# Estimates from a network trained on simulations for materials that may not exist (not calculations)

We ran ML-HSE06 on LaPrTe2 in No. 12 (remark: 4f levels left out) and found that its predicted band gap is 0.00 eV.
When amorphous Mg0.8B0.2O1.1 on Ge is calculated with ML-r²SCAN with hybrid band edges (remark: a learned potential made the glass; this method failed a lab check), the conduction band offset (Mg0.8B0.2O1.1 relative to Ge) is 2.84 eV.
We ran ML-HSE06 + SOC on Al0.8125Ga0.1875As0.0625Sb0.9375/In0.4375Al0.5625As0.6875Sb0.3125 on AlSb(001) (remark: this method failed a lab check) and found that its conduction band offset (In0.4375Al0.5625As0.6875Sb0.3125 relative to Al0.8125Ga0.1875As0.0625Sb0.9375) is -0.64 eV.
We ran ML-r2SCAN on Na2NpO3 in C2/m and found that its hole effective mass is 31.7 m0.